ML estimates for materials that may not exist (not first-principles results):

1. monoclinic Sr3Ge2O7 (P2_1/c): ML-r²SCAN estimated minimum direct band gap 4.2 eV
2. tetragonal Rb2CuNiCl6 (rubidium copper nickel chloride) (I4/mmm): ML-HSE estimated minimum direct band gap 2.4 eV
3. BaPd(SeO3)2 (C2/c): ML-r²SCAN estimated minimum direct band gap 2.1 eV
4. Ag2CdSiSe2S2 (C2): ML-HSE estimated minimum direct band gap 1.9 eV
5. Fe(CO3)F (Pna21): ML-r²SCAN+U+rVV10 estimated minimum direct band gap 2.5 eV
6. tetragonal Na2Y2Ti3O10 (sodium yttrium titanium oxide) (I4/mmm): ML-HSE estimated minimum direct band gap 3.9 eV
7. cubic LaSBr (lanthanum sulfide bromide) (F-43m): ML-HSE estimated minimum direct band gap 4.2 eV
8. C16H22N2O4S (P1): ML-HSE estimated minimum direct band gap 3.5 eV
9. trigonal Sr2Zn4CuNi2O9 (P-3m1): ML-r²SCANh estimated minimum direct band gap 1.9 eV
10. orthorhombic LiAl3CoH8F5 (Pmna): ML-r²SCAN+U estimated minimum direct band gap 3.7 eV
11. orthorhombic Cr7In3S15 (chromium indium sulfide) (Pnma): ML-r²SCAN estimated minimum direct band gap 1.1 eV
12. monoclinic C14H10N4 (P2_1/c): ML-HSE estimated minimum direct band gap 3.6 eV
13. monoclinic CoGeTe3SO9 (P2/m): ML-HSE estimated minimum direct band gap 3.9 eV
14. monoclinic Co2TiTa2O8 (cobalt titanium tantalum oxide) (C2/c): ML-r²SCAN+U estimated minimum direct band gap 1.3 eV
15. Rb2NaLiZn2S4 (Cc): ML-HSE estimated minimum direct band gap 3.6 eV
16. trigonal SrCuUO6 (strontium copper uranium oxide) (P-31c): ML-r²SCAN estimated minimum direct band gap 1.0 eV
17. cubic Ba2ScNpO6 (barium scandium neptunium oxide) (Fm-3m): ML-HSE estimated minimum direct band gap 3.0 eV
18. SrCdGaSi2N5 (I-42d): ML-HSE estimated minimum direct band gap 3.4 eV
19. triclinic Cu2Mg7O9 (copper magnesium oxide) (P-1): ML-r²SCAN estimated minimum direct band gap 1.2 eV
20. monoclinic Cs2Ce2BeSe6 (cesium cerium beryllium selenide) (C2/m): ML-r²SCAN+rVV10 estimated minimum direct band gap 1.1 eV
21. AgAlAs2 (P-421m): ML-r²SCANh estimated minimum direct band gap 1.3 eV
22. YAgCl4 (Pm): ML-HSE estimated minimum direct band gap 4.5 eV
23. trigonal GaSiAsS (P3m1): ML-HSE estimated minimum direct band gap 2.3 eV
24. monoclinic Sc4N2S3 (C2/m): ML-HSE estimated minimum direct band gap 2.5 eV